Estimated by a model fitted to DFT

Formula  Method  Work of interfacial separation [J/m^2]
P4/mmm MnPd(001) on Pm-3m YPd3(100)  ML-predicted r2SCAN+rVV10  4.35
chalcopyrite-type CuPN<sub>2</sub>(101)/rhombohedral NaRhO<sub>2</sub>(10-14)  ML-predicted r2SCAN+rVV10  1.39
orthorhombic CuTe(001)/α-Ti<sub>3</sub>AlC<sub>2</sub>(0001)  ML-predicted r2SCAN+rVV10  2.39
I-42m Cu2HgSiTe4(001) on Pnnm RuP2(101)  ML-predicted r2SCAN+rVV10  1.22